Rough figures, taken from calculations and perturbed at random

* wurtzite gallium(III) nitride, La–vacancy pair moving on the Ga sublattice, 3- charge state: approximate HSE06 migration barrier (within the (0 0 1) plane) 3.4 eV
* zinc-blende ZnSe, interstitial Hf diffusion, 2+ charge state: approximate r²SCAN migration barrier (in all three dimensions) 0.54 eV